These calculated values have been blurred a little, so none is exact.

This section concerns S in place of As at the interface of In0.25Ga0.75As on GaAs(001) (1.56×10¹⁴ per cm²), whose partition energy (inside In0.25Ga0.75As less inside GaAs) in approximate r2SCAN meta-GGA is about -0.05 eV.
For Si0.5Ge0.5 on (110) Si with Te substitution for either Ge or Si at the interface (1.19×10¹⁴ per cm²) (remark: the alloy is an ordered stand-in), the partition energy (inside Si0.5Ge0.5 less inside Si) expected from approximate HSE06 hybrid DFT is about -0.11 eV.
Q: What is the approximate r2SCAN meta-GGA partition energy (inside Si0.75Ge0.25 less inside Si) for N in place of Ge or Si at the interface of Si0.75Ge0.25 on Si(110) (1.19×10¹⁴ per cm²) (remark: another sort of site lies lower; the alloy is an ordered stand-in)? A: -0.3 eV.
Checked the approximate r2SCAN meta-GGA partition energy (inside Si0.5Ge0.5 less inside Ge) for Na (interstitial) at the boundary between the Si0.5Ge0.5 layer and the underlying Ge(001) (1.55×10¹⁴ per cm²) (remark: the alloy is an ordered stand-in) and got about -0.12 eV.
Approximate r2SCAN meta-GGA puts the partition energy (inside In0.5Al0.5As less inside In0.5Ga0.5As) for an interstitial hydrogen atom at the interface of In0.5Al0.5As grown on (001)-oriented In0.5Ga0.5As (1.44×10¹⁴ per cm²) at 0.19 eV.
When Cu as an interstitial at the interface of Si0.75Ge0.25 on Si(110) (1.19×10¹⁴ per cm²) (remark: the alloy is an ordered stand-in) is treated with approximate HSE06 hybrid DFT, the partition energy (inside Si0.75Ge0.25 less inside Si) is about 0.1 eV.
The approximate r2SCAN meta-GGA data give the partition energy (inside Si0.5Ge0.5 less inside Ge) for O as an interstitial at the interface of Si0.5Ge0.5 on Ge(001) (1.55×10¹⁴ per cm²) (remark: the alloy is an ordered stand-in) as -1.8 eV.
Going by approximate r2SCAN meta-GGA, the partition energy (inside AlAs less inside GaAs) for Sb in place of As at the interface of AlAs on GaAs(001) (1.56×10¹⁴ per cm²) should be about 0.2 eV.
The entry for Si0.5Ge0.5 on (110) Si with N substitution for either Ge or Si at the interface (1.19×10¹⁴ per cm²) (remark: another sort of site lies lower; the alloy is an ordered stand-in) records the approximate r2SCAN meta-GGA partition energy (inside Si0.5Ge0.5 less inside Si) as -0.07 eV.
For reference, the approximate HSE06 hybrid DFT partition energy (inside In0.25Ga0.75N less inside GaN) for C incorporated on the N sublattice at the In0.25Ga0.75N-on-GaN(0001) interface (2.85×10¹⁴ per cm²) is about -0.18 eV.
Approximate HSE06 hybrid DFT predicts the partition energy (inside Si0.5Ge0.5 less inside Si) for Na (interstitial) at the boundary between the Si0.5Ge0.5 layer and the underlying Si(110) (1.19×10¹⁴ per cm²) (remark: the alloy is an ordered stand-in) to be -0.23 eV.
